Estimated by a model fitted to DFT

Crystal	Method	Remark	Work of separation [J/m²]
R-3m KErTe2(10-14) on Pm-3m Ca3SnO(110)	ML-estimated r2SCAN+rVV10	-	0.76
Pm-3m YZn(110)/C2/m MgMoO4(010) interface	ML-estimated r2SCAN+rVV10	this method failed a lab check: work of separation	0.69
P2_1/m TaS3(10-1)/Fm-3m Ni(111) interface	ML-estimated r2SCAN+rVV10	-	1.57
Pm-3m ZrIr3(110) on F-43m GaP(100)	ML-estimated r2SCAN+rVV10	this method failed a lab check: work of separation	3.87
R-3 Pd20Te7(11-20) on Pnma Ni2Ge(100)	ML-estimated r2SCAN+rVV10	-	2.56
Fm-3m ThSe(100) on P63/mmc AlTi4N3(0001)	ML-estimated r2SCAN+rVV10	-	2.43
P6_3/mmc Tc(10-10)/Pnma Co2Si(101) interface	ML-estimated r2SCAN+rVV10	-	5.27
R-3m PdCoO2(0001)/Fm-3m Pb(100) interface	ML-estimated r2SCAN+rVV10	-	3.16